Estimates, from a fitted model

ML-estimated forbidden gap [eV]
La2.6Ho0.4NbO7: 3.8
Nb2LaRbO7: 3.5
KI0.1Cl0.9O4: 6.0
Sr2IrO5 (Pnma): 0.9
Nb3TbSr3O12 (R-3): 4.1
Pd0.92Mg0.08I2O6: 1.4
CaP1.5As0.5O6: 6.1
Hg2ZrF2Se2O6: 3.4
CuRu2O6: 0.17
WCaSe4: 1.5
NdRbGeSe4: 2.3
I6Rb4Sn: 2.9
RbGd1.8Er0.2Ag3Te5: 1.1
InNaBa2Se4: 2.5
Ru3NiCaO8: 0.43
Ti3Eu2C2O12: 2.3